Neither calculated nor measured, every value below is a machine-learned model's estimate of what the named method would find. Some random noise has been added.

Turning to Zn at an interstitial site at the plane of contact between Ni3Si and Ge(001) (remark: an idealized interface), the ML-predicted r2SCAN dopant segregation energy amounts to -2.3 eV.
For the best-site segregation energy of an interstitial Zn atom at the buried interface of Zr3Au-covered Si(110) (remark: an idealized interface), ML-predicted r2SCAN yields -2.3 eV.
The ML-predicted r2SCAN number for the dopant segregation energy (best interface site relative to the semiconductor interior, negative if the interface is preferred) of substitutional Te at the interface between Mo and Si(110) (remark: an idealized interface) is -1.9 eV.
ML-predicted r2SCAN predicts the dopant segregation energy (best interface site relative to the semiconductor interior, negative if the interface is preferred) for the Er/Si(001) interface with a single Be atom replacing Si (remark: an idealized interface) to be -1.7 eV.
Within ML-predicted r2SCAN, the segregation energy per atom (most stable interface position minus a position inside the semiconductor) for S at an interstitial site placed at the ScRu (relaxed from COD 1523180)-on-Si(001) interface (remark: an idealized interface) comes to about -2.77 eV.
